{"compound": "potassium chromium molybdenum oxide KCrMo₂O₈", "space_group": "Pnma", "method": "ML-r²SCAN+U", "ΔE to next CB (same spin) [eV]": 0.00}